Output of a DFT surrogate for materials that may not exist.

* InAs0.875P0.125/GaAs0.9375P0.0625 grown on In0.5625Ga0.4375As0.3125P0.6875(001): ML-HSE06 + SOC (remark: this method failed a lab check) valence-band edge of the first layer above that of the second layer 0.1 eV
* GaAs0.4375P0.5625/GaAs0.8125Sb0.1875 grown on GaAs(001): ML-HSE06 + SOC (remark: this method failed a lab check) valence-band edge of the first layer above that of the second layer -0.5 eV
* Hg0.0625Zn0.9375S0.4375Se0.5625/In0.1875Al0.8125As0.0625P0.9375 on GaAs(001): ML-HSE06 + SOC (remark: this method failed a lab check) valence-band edge of the first layer above that of the second layer -0.3 eV
* In0.5625Al0.4375As0.3125P0.6875/InP on InAs(001): ML-HSE06 + SOC (remark: this method failed a lab check) valence-band edge of the first layer above that of the second layer 0.0 eV
* InP/GaAs0.1875Sb0.8125 grown on InP(001): ML-HSE06 + SOC (remark: this method failed a lab check) valence-band edge of the first layer above that of the second layer -1.1 eV
* In0.375Al0.625As0.1875P0.8125/GaAs0.5625P0.4375 grown on GaAs(110): ML-HSE06 + SOC (remark: this method failed a lab check) valence-band edge of the first layer above that of the second layer -0.5 eV
* In0.4375Al0.5625As/Al0.3125Ga0.6875As0.125Sb0.875 grown on In0.75Al0.25As(001): ML-HSE06 + SOC (remark: this method failed a lab check) valence-band edge of the first layer above that of the second layer -0.7 eV
* GaAs0.5Sb0.5/Al0.875Ga0.125As grown on GaAs(001): ML-HSE06 + SOC (remark: this method failed a lab check) valence-band edge of the first layer above that of the second layer 1.2 eV
* Zn0.1875Cd0.125Mg0.6875S/GaAs0.75Sb0.25 grown on Zn0.3125Mg0.6875Se(001): ML-HSE06 + SOC (remark: this method failed a lab check) valence-band edge of the first layer above that of the second layer -2.2 eV
* GaAs0.375P0.625/In0.3125Al0.6875P grown on GaAs(001): ML-HSE06 + SOC (remark: this method failed a lab check) valence-band edge of the first layer above that of the second layer 0.6 eV
* In0.875Al0.125As/In0.3125Al0.5Ga0.1875As on AlP(110): ML-HSE06 + SOC (remark: this method failed a lab check) valence-band edge of the first layer above that of the second layer 0.4 eV
* In0.6875Ga0.3125As0.5P0.5/InAs0.5625P0.4375 grown on GaAs(110): ML-HSE06 + SOC (remark: this method failed a lab check) valence-band edge of the first layer above that of the second layer -0.2 eV
* Ge0.875Sn0.125/Hg0.3125Zn0.6875S grown on Si0.75Ge0.25(001): ML-HSE06 + SOC (remark: this method failed a lab check) valence-band edge of the first layer above that of the second layer 1.9 eV
* In0.1875Al0.125Ga0.6875As/Zn0.9375Mg0.0625S0.3125Se0.6875 on GaAs(001): ML-HSE06 + SOC (remark: this method failed a lab check) valence-band edge of the first layer above that of the second layer 1.1 eV
* MgS0.75Te0.25/In0.3125Al0.6875As0.5Sb0.5 grown on In0.75Al0.25As(001): ML-HSE06 + SOC (remark: this method failed a lab check) valence-band edge of the first layer above that of the second layer -1.5 eV
* Hg0.3125Zn0.6875S0.1875Se0.8125/In0.75Al0.25P grown on GaAs(001): ML-HSE06 + SOC (remark: this method failed a lab check) valence-band edge of the first layer above that of the second layer -0.1 eV
* In0.5Al0.5As0.4375Sb0.5625/In0.9375Ga0.0625As grown on GaSb(110): ML-HSE06 + SOC (remark: this method failed a lab check) valence-band edge of the first layer above that of the second layer 0.2 eV
* In0.25Al0.125Ga0.625N/Al0.9375Ga0.0625N grown on GaN(10−10): ML-HSE06 + SOC (remark: this method failed a lab check) valence-band edge of the first layer above that of the second layer 0.7 eV
* Mg0.125Zn0.875O/In0.25Al0.75N grown on ZnO(0001): ML-HSE06 + SOC (remark: this method failed a lab check) valence-band edge of the first layer above that of the second layer 0.2 eV
* In0.875Al0.125As0.1875P0.8125/Zn0.4375Cd0.3125Mg0.25S0.125Se0.875 grown on In0.25Al0.75As(001): ML-HSE06 + SOC (remark: this method failed a lab check) valence-band edge of the first layer above that of the second layer 0.7 eV
* Cd0.4375Mg0.5625S0.4375Te0.5625/Hg0.4375Cd0.5Mg0.0625Se on CdSe0.75Te0.25(001): ML-HSE06 + SOC (remark: this method failed a lab check) valence-band edge of the first layer above that of the second layer -0.1 eV
* InAs0.1875P0.8125/In0.375Al0.625As grown on InAs(001): ML-HSE06 + SOC (remark: this method failed a lab check) valence-band edge of the first layer above that of the second layer -0.1 eV
* In0.25Ga0.75As0.25Sb0.75/Hg0.125Mg0.875S0.625Te0.375 grown on InP(001): ML-HSE06 + SOC (remark: this method failed a lab check) valence-band edge of the first layer above that of the second layer 1.5 eV
* In0.3125Ga0.6875As0.0625Sb0.9375/InAs0.375P0.5Sb0.125 grown on GaSb(001): ML-HSE06 + SOC (remark: this method failed a lab check) valence-band edge of the first layer above that of the second layer 0.6 eV
* ZnSe0.6875Te0.3125/Zn0.1875Mg0.8125S0.5625Se0.4375 grown on MgS0.875Se0.125(001): ML-HSE06 + SOC (remark: this method failed a lab check) valence-band edge of the first layer above that of the second layer 1.6 eV
* ZnS0.8125Te0.1875/ZnS0.375Se0.625 grown on MgS0.9375Te0.0625(001): ML-HSE06 + SOC (remark: this method failed a lab check) valence-band edge of the first layer above that of the second layer 0.2 eV
* Al0.8125Ga0.1875Sb/In0.125Al0.625Ga0.25Sb grown on InP(001): ML-HSE06 + SOC (remark: this method failed a lab check) valence-band edge of the first layer above that of the second layer -0.1 eV
* In0.625Ga0.375P/In0.1875Ga0.8125As0.5625P0.4375 grown on GaAs(001): ML-HSE06 + SOC (remark: this method failed a lab check) valence-band edge of the first layer above that of the second layer -0.2 eV
* AlAs0.1875P0.8125/GaAs0.875Sb0.125 grown on GaAs(001): ML-HSE06 + SOC (remark: this method failed a lab check) valence-band edge of the first layer above that of the second layer -1.1 eV
* Zn0.4375Cd0.5625Se/In0.4375Al0.4375Ga0.125As0.375P0.125Sb0.5 grown on Zn0.375Cd0.625Se(001): ML-HSE06 + SOC (remark: this method failed a lab check) valence-band edge of the first layer above that of the second layer -1.1 eV
* GaAs/Si0.59375Ge0.40625 grown on Si0.25Ge0.75(001): ML-HSE06 + SOC (remark: this method failed a lab check) valence-band edge of the first layer above that of the second layer -0.1 eV
* In0.5Al0.4375Ga0.0625As0.875Sb0.125/In0.875Al0.125As on InP(001): ML-HSE06 + SOC (remark: this method failed a lab check) valence-band edge of the first layer above that of the second layer -0.1 eV